{"formula": "monoclinic Zn2MgCu2", "sg": "C2/c", "xc": "ML-DFT (r2SCAN)", "ratio of absorption cross-section to particle volume for a small sphere suspended in water at wavelengths of 400 to 700 nm [μm²/μm³]": 13.5}
{"formula": "tetragonal La2ScNi4Al3", "sg": "P-4m2", "xc": "ML-DFT (r2SCAN)", "single-crystal elastic constant C13 [GPa]": 81}
{"formula": "orthorhombic Na2RbAsO4", "sg": "Imm2", "xc": "ML-r2SCAN shifted to the HSE06 gap", "Abbe number": 52.5}
{"formula": "double perovskite NiMnLa2O6", "sg": "P21/c", "xc": "ML-r2SCAN+U", "band gap pressure coefficient [meV/GPa]": 12}
{"formula": "Ag3InTiTe4", "sg": "P-43m", "xc": "ML-r2SCAN+rVV10 and r2SCAN", "largest ωLO among the polar modes [cm^-1]": 261}
{"formula": "monoclinic CRhRu", "sg": "P21/c", "xc": "ML-DFT (r2SCAN)", "single-crystal elastic constant C13 [GPa]": 199}
{"formula": "tetragonal LaMg4Co2", "sg": "P42/mnm", "xc": "ML-DFT (r2SCAN)", "L*": 83.1}
{"formula": "tetragonal HfCoPtIn", "sg": "P-4m2", "xc": "ML-DFT (r2SCAN)", "single-crystal elastic constant C33 [GPa]": 222}
{"formula": "cubic YIr4In", "sg": "F-43m", "xc": "ML-DFT (r2SCAN)", "solar absorptance αs (opaque) [%]": 34.4}
{"formula": "amorphous TiO2–SiO2–Nb2O5 (57.8 mol% TiO2, 31.1 mol% SiO2, 11.1 mol% Nb2O5)", "xc": "ML-r2SCAN with HSE06's shift", "remark": "a learned potential made the glass; this method failed a lab check", "optical constant n at 633 nm": 2.056}
{"formula": "tetragonal Y2Zr2In", "sg": "P4/mbm", "xc": "ML-DFT (r2SCAN)", "single-crystal elastic constant C44 [GPa]": 48.3}
{"formula": "orthorhombic Y13Ga2Te6P5", "sg": "Amm2", "xc": "ML-r2SCAN+rVV10", "imaginary part of the dielectric constant due to interband transitions at 5 eV": 9.1}